Values estimated by a neural network for possibly hypothetical materials (not simulated directly).

With ML-r2SCAN+rVV10, we obtain for Pm-3m BaNbO3(100) on P4/nmm PbClF(001) (remark: this method failed a lab check) a separation work of 0.8 J/m2. With ML-r2SCAN+rVV10, we obtain for tetragonal PbClF(001)/cubic GeTe(100) (remark: this method failed a lab check) a separation work of 0.3 J/m2. Calculations on cubic RbF(100)/tetragonal Ba₂CaWO₆(001) with ML-r2SCAN+rVV10 (remark: this method failed a lab check) yield a separation work of 1.1 J/m2. Calculations on trigonal CaMg₂As₂(0001)/hexagonal CuI(0001)A with ML-r2SCAN+rVV10 (remark: this method failed a lab check) yield a separation work of 0.8 J/m2. Calculations on Pm-3m FeCo(110) on P63mc InN(10-10) with ML-r2SCAN+rVV10 (remark: this method failed a lab check) yield a separation work of 2.7 J/m2. Calculations on Pm-3m SrMg(100) on P4/nmm InBi(001), fit 2 with ML-r2SCAN+rVV10 (remark: this method failed a lab check) yield a separation work of 1.4 J/m2. With ML-r2SCAN+rVV10, we obtain for trigonal HfTe₂(0001)/orthorhombic RuP₂(010) (remark: this method failed a lab check) a separation work of 0.3 J/m2. With ML-r2SCAN+rVV10, we obtain for Fddd TiGe2(010) on C2/c PrNbO4(110) (remark: this method failed a lab check) a separation work of 0.8 J/m2.